Compound; Symmetry; System; Method; Remark; Result
β-AlIn0.5Ga0.5O3/β-Al1.25In0.5Ga0.25O3 on β-Al0.5In0.5GaO3(001); -; -; an ML model of a dielectric-dependent hybrid + SOC; this method failed a lab check; barrier height for holes going from β-AlIn0.5Ga0.5O3 to β-Al1.25In0.5Ga0.25O3 0.13 eV
a-Ca-Si-O (cation ratio Ca:Si = 68:32); -; -; ML-r2SCAN+rVV10; a learned potential made the glass; per-atom formation energy -3.25 eV/atom
Fe5Zn3(104) slab; P4/mmm; -; an ML model of the study of adsorption in HSE06 (starting from r2SCAN's structures); -; E_ads(S) from HSE06 -2.24 eV
monolayer HfSe2 on IrO2(110); -; -; ML-r2SCAN+rVV10; -; unrelaxed interfacial cleavage energy 0.39 J/m^2
C6H4InO2Br; C2/c; -; ML-r2SCAN+rVV10; -; hole effective mass mp* 4.4 m_0
Ca2WO5; Pnma; -; ML-r2SCAN+rVV10 and HSE06; -; static dielectric constant ε0 23.4
CdZnTe2; R3m; migration of the Te interstitial, path: the easiest; ML-HSE06 on a learned potential's paths; -; migration energy 0.20 eV
In6MgGe2S14; P3; at 300 K; ML-r²SCAN; -; κ_lat without phonon-isotope scattering 1.93 W m⁻¹ K⁻¹
C38H38O2; P-1; -; ML-HSE06; -; predicted energy band gap 3.20 eV
interface of In0.375Ga0.625As with Cd0.6875Mg0.3125S, (001) orientation, at the in-plane lattice constant of GaAs; -; -; ML-HSE06 + SOC; this method failed a lab check; barrier height for holes going from In0.375Ga0.625As to Cd0.6875Mg0.3125S 1.79 eV
I41/amd YSi2(001) on C2/m PtRuO4(110); -; -; ML-r2SCAN+rVV10 with HSE06 band edges; this method failed a lab check; electron Schottky barrier 0.83 eV
P4/mbm Ta3B2(110) on Pnnm RuAs2(010); -; -; ML-r2SCAN+rVV10; this method failed a lab check; interfacial work of separation 3.49 J/m^2